Rough figures, taken from calculations and perturbed at random

Formula; Space group; System; Functional; Remark; Result
monoclinic HfO2; P21/c; complex of the H interstitial and a single S atom replacing O at nearest-neighbour separation; approximate HSE06; a level of S_O–H_i may be missing; complex binding energy, S_O(0) + H_i(+1) → S_O–H_i(+1) 0.22 eV
Hf0.5Zr0.5O2 in hafnia's polar orthorhombic form, with Hf and Zr in alternate (001) planes; -; Sr_Hf-H_i pair; approximate HSE06; -; complex binding energy for total charge -3 0.22 eV
bulk 2H-WSe2; -; one O atom in place of a host Se atom in the first coordination shell of Nb on the W sublattice; approximate HSE06; -; binding energy of the complex formed via Nb_W(-1) + O_Se(0) → Nb_W–O_Se(-1) -0.13 eV
LaAlO3; R-3c; +1 state of interstitially diffusing Ag, rhombohedral; approximate r2SCAN; -; energy barrier for diffusion (excluding formation) (in all three dimensions) 0.79 eV
GaSb; F-43m; P_int^-1, zinc-blende; approximate r2SCAN; The final single points moved r2SCAN's barrier by +0.25 eV, so it depends on the k-points, or on which electronic state a run finds; kinetic barrier to long-range diffusion (in all three dimensions) 1.01 eV
α-quartz SiO2; -; Al_Si-Al_Si pair; approximate HSE06; -; distance of the 0/-1 level below the conduction band 7.12 eV
wurtzite GaN; -; N vacancy as a nearest neighbour of an extra H atom between lattice sites; approximate HSE06; -; reaction energy gain for v_N(+1) + H_i(-1) → v_N–H_i(0) 2.36 eV
3C-SiC; -; missing Si atom; approximate HSE06; v_Si can rearrange into a lower defect; position of the 0/-1 level above the VBM 1.03 eV
α-Al2O3; -; N_O substitutional defect with Si substituting for Al as its nearest neighbour; approximate HSE06; -; +1/0 ionization level above the VBM 2.13 eV
baddeleyite (ZrO2); -; Ga on Zr's site; approximate HSE06; the host may rearrange around Ga_Zr(+1); +1/0 charge-state transition energy above the VBM 0.6 eV
germanium; -; complex of interstitial H and one In atom in place of a host Ge atom at nearest-neighbour separation; approximate HSE06; -; neutral binding energy 1.16 eV
zinc-blende GaAs; F-43m; Si_As-V_Ga complex; approximate HSE06; Si_As–v_Ga can rearrange into a lower defect; transition level above valence band (-2/-3) 1.48 eV
Sc2O3; Ia-3; Pd(i) [+2], bixbyite, unpaired electrons: 2; approximate r2SCAN; "If the spin changes on the way, to 0 unpaired electrons, the barrier in r2SCAN could be as low as 1.37 eV; If the spin changes on the way, to 0 unpaired electrons, the barrier in HSE06 could be as low as 1.28 eV"; migration barrier (in all three dimensions) 2.06 eV
bixbyite In2O3; -; 1NN complex of an interstitial H atom with C on the O sublattice; approximate HSE06; the host may rearrange around C_O–H_i(+3); ε(+3/+1) above the valence band maximum 3.03 eV
wurtzite ZnO; -; first-neighbour pair formed by a single Ag atom replacing Zn and Mg occupying one Zn site; approximate HSE06; -; charge-conserving binding energy for Ag_Zn(+1) + Mg_Zn(0) → Ag_Zn–Mg_Zn(+1) 0.55 eV
β-Ga2O3; C2/m; N on the O site paired with substitutional Ti on the Ga sublattice; approximate HSE06; -; transition level above valence band (+1/0) 1.7 eV